Formula; Functional; Remark; Density [g/cm³]
a-Zr₂₁.₃Zn₁₈.₁O₆₀.₆; ML-r2SCAN+rVV10; a learned potential made the glass; 5.55
tantalum-cobalt-boron-phosphorus metallic glass (35 at.% Ta, 32 at.% Co, 16 at.% B and 17 at.% P); ML-r2SCAN; a learned potential made the glass; 11.80